Estimated by a model fitted to DFT

{"compound": "hexagonal GaN", "system": "Mn–La complex (Mn(Ga)–La(Ga))", "method": "ML-HSE06", "binding energy (positive if they attract) (between neutral defects) [eV]": 0.38}
{"compound": "cubic O3Y2", "system": "P–Ge complex (P(O)–Ge(Y))", "method": "ML-predicted HSE06", "binding energy (positive if they attract) (Ge_Y(+1) + P_O(-1) → Ge_Y–P_O(0)) [eV]": 2.18}
{"compound": "CuAu-I ordered As2GaIn", "space_group": "P-4m2", "system": "Cu–B complex (Cu(Ga)–B(In)), an ordered alloy", "method": "ML-HSE06", "binding energy (positive if they attract) (between neutral defects) [eV]": 0.08}
{"compound": "corundum Al2O3", "space_group": "R-3c", "system": "Mn(i) diffusion, neutral charge state", "method": "ML-predicted HSE06", "migration barrier [eV]": 2.22}
{"compound": "baddeleyite-type HfO2", "system": "La–Be complex (La(Hf)–Be(Hf))", "method": "ML-HSE06", "binding energy (positive if they attract) (Be_Hf(+1) + La_Hf(+1) → Be_Hf–La_Hf(+2)) [eV]": 1.54}
{"compound": "α-quartz O2Si", "system": "Ca–B complex (Ca(Si)–B(Si))", "method": "ML-estimated HSE06", "remark": "shallow levels aren't counted", "transition level above valence band (-1/-2) [eV]": 3.53}
{"compound": "orthorhombic F3Y", "space_group": "Pnma", "system": "Be(i) diffusion, 2+ charge state", "method": "ML-r2SCAN", "migration barrier [eV]": 1}
{"compound": "GaInO4Zn", "space_group": "P2/m", "system": "Sr–B complex (Sr(In)–B(In)), an ordered alloy", "method": "surrogate HSE06", "binding energy (positive if they attract) (Fermi level at the conduction band's bottom) [eV]": 0.48}